Rough figures, taken from calculations and perturbed at random

When C on O's site next to Sc on Zr's site in monoclinic ZrO2 in P21/c is calculated with approximate HSE06, the binding energy (positive if they attract) (between neutral defects) is 3.02 eV.
When Mg on Al's site next to a vacancy of Al in wurtzite AlN in P63mc is calculated with approximate HSE06 (remark: Mg_Al–v_Al(+2) can rearrange into a lower defect; the host may rearrange around Mg_Al–v_Al(+2); Mg_Al–v_Al can rearrange into a lower defect; v_Al can rearrange into a lower defect), the binding energy (positive if they attract) (Mg_Al(0) + v_Al(+1) + h⁺ → Mg_Al–v_Al(+2)) is 0.17 eV.
We ran approximate HSE06 on the vacancy-vacancy pair (V_Zn–V_Zn) in zinc-blende ZnS (remark: v_Zn–v_Zn(0) can rearrange into a lower defect; v_Zn–v_Zn can rearrange into a lower defect) and found that its binding energy (positive if they attract) (v_Zn(0) + v_Zn(0) → v_Zn–v_Zn(0)) is 0.8 eV.
We ran approximate HSE06 on C on O's site next to Y on Zr's site in HfZrO4 in Pc (an ordered alloy) and found that its binding energy (positive if they attract) (C_O(+2) + Y_Zr(-1) → C_O–Y_Zr(+1)) is 0.57 eV.
We ran approximate HSE06 on the calcium-sulfur pair (Ca_Ga–S_N) in wurtzite gallium nitride and found that its binding energy (positive if they attract) (Fermi level at the conduction band's bottom) is 0.61 eV.
We ran approximate HSE06 on the iron-vacancy pair (Fe_Ti–V_O) in tetragonal strontium titanate in I4/mcm, #140 (remark: sensitive to the host's soft mode; the perfect host can distort, which the reference lacks) and found that its binding energy (positive if they attract) (Fe_Ti(-1) + v_O(+2) → Fe_Ti–v_O(+1)) is -0.32 eV.
When Cl on Se's site next to Re on W's site in 2H-WSe2 in P63/mmc is calculated with approximate HSE06 (remark: the donor level of Re_W is probably too deep), the binding energy (positive if they attract) (between neutral defects) is 0.14 eV.
When the hafnium-copper pair (Hf_Si–Cu_i) in alpha-quartz silica in P3221, #154 is calculated with approximate HSE06 (remark: the host may rearrange around Hf_Si–Cu_i(-1); the host may rearrange around Cu_i(-1)), the binding energy (positive if they attract) (Hf_Si(0) + Cu_i(-1) → Hf_Si–Cu_i(-1)) is 1.58 eV.
When Al on Hf's site next to Ta on Hf's site in HfO2 in Pca21 is calculated with approximate HSE06 (remark: some electrons of Al_Hf–Ta_Hf(-4) may be the host's own; Al_Hf–Ta_Hf(-4) may not be converged; some electrons of Ta_Hf(-3) may be the host's own), the binding energy (positive if they attract) (Al_Hf(-1) + Ta_Hf(-3) → Al_Hf–Ta_Hf(-4)) is -0.04 eV.
When the aluminum-scandium pair (Al_Mg–Sc_Mg) in B1 magnesium oxide is calculated with approximate HSE06, the binding energy (positive if they attract) (Al_Mg(+1) + Sc_Mg(+1) → Al_Mg–Sc_Mg(+2)) is -0.61 eV.
When the nitrogen-yttrium pair (N_O–Y_Zr) in zircon (ZrSiO4) is calculated with approximate HSE06, the binding energy (positive if they attract) (Fermi level at mid-gap) is -1.18 eV.
We ran approximate HSE06 on Bi on Si's site next to Te on Si's site in diamond cubic Si in Fd-3m and found that its binding energy (positive if they attract) (between neutral defects) is 0.96 eV.